# Approximate values from a learned model for known or invented materials

When TlGd₂AgS₄ in Cmcm is calculated with ML-DFT-r2SCAN, the effective mass of a hole (m*h) is 0.87 m_0.

We ran ML-DFT-r2SCAN on Pa₃Se₂S₂ (001) in C2/m and found that its electron work function is 3.52 eV.

When Ni(001) on W-ended W2B(001) (CuAl2 structure) is calculated with ML-r²SCAN+rVV10 (remark: this method failed a lab check), the ideal work of separation (W_sep) is 5.75 J/m2.

When Be₃Al₃Si₂ (013) in Pnna is calculated with ML-RPBE, the RPBE-calculated nitrogen adsorption energy ΔE_N* is -1.27 eV.

When P21/m Pt6Si5(001) on I4/mmm SnF4(001) is calculated with ML-r²SCAN+rVV10 with HSE06 band edges (remark: this method failed a lab check), the n-type Schottky barrier height is 0.17 eV.

When PbZrO3/NaSbO3 on LaAl0.75Lu0.25O3(001) is calculated with an ML model of a dielectric-dependent hybrid + SOC (remark: this method failed a lab check), the valence band offset Ev(PbZrO₃) − Ev(NaSbO₃) is 1.89 eV.

We ran ML-DFT-HSE06 on a-Si₀.₆₉Al₀.₁₆Y₀.₁₅O₁.₅₆N₀.₁₉ (remark: a learned potential made the glass) and found that its estimated band gap (tail states included) is 5.03 eV.

When KTl₂AsCl₆ in R3̄ is calculated with ML-DFT-HSE06, the estimated bandgap is 4.17 eV.

When H₂₇C₁₃S₂₆Br₃N₆ in P1̄ is calculated with ML-r²SCAN+rVV10, the estimated bandgap is 1.96 eV.

We ran ML-r²SCAN+rVV10 with HSE06 band edges on the CaWO₄ (001)–CoAl (110) interface and found that its n-type Schottky barrier height is 1.23 eV.

We ran ML-r²SCAN+rVV10 on KZn4SbTe3 in P-43m and found that its E_form is -0.45 eV per atom.

When Sn migration by the vacancy mechanism in SnO in Pnma (charge: 2, path: the easiest) is calculated with ML-r²SCAN+rVV10 on a learned potential's paths, the activation energy for migration is 0.73 eV.